compound; symmetry; method; double refraction for 589 nm light
CoF8Sb2; C2/m; ML-r²SCAN+rVV10 shifted to the HSE06 gap; 0.085